Predictions of a model fitted to DFT for known or invented materials (not calculations).

| crystal | symmetry | case | functional | remark | result |
|---|---|---|---|---|---|
| Al5O6(AsO4) | P2/m | (111) surface | ML-r²SCAN | - | specific surface energy 1.26 J m⁻² |
| BeAlAsTe | No. 186 | - | ML-r²SCAN | - | bulk modulus B_0 66 GPa |
| single-layer ZrS3 supported on Tl(10-10) | - | - | ML-r2SCAN+rVV10 with HSE06 band edges | this method failed a lab check | n-type Schottky barrier 0.05 eV |
| La2YScP4 | No. 10 | - | ML-r²SCAN | - | ρ(300 K) 42.9 micro-ohm cm |